Approximate values from a learned model for real and hypothetical materials (not simulated directly).

ML-r2SCAN+rVV10 predicts that the CuS₂(110)/Mo₅Ge₃(110) interface (remark: this method failed a lab check) has a work of interfacial separation of 3.01 J/m^2.